According to ML-r²SCAN with HSE06 band edges, an interstitial hydrogen atom (H_i) in tetragonal BaMo4O8(PO4)2 [I-42m, No. 121] (at the allowed chemical potentials that minimize its formation energy) (remark: further charges may be stable) has an energy of defect formation with the Fermi level at the gap centre of 1.09 eV.
According to ML-PBEsol+U, rhombohedral YbP5O14 [R-3m, No. 166] has an ε(0) of 6.52.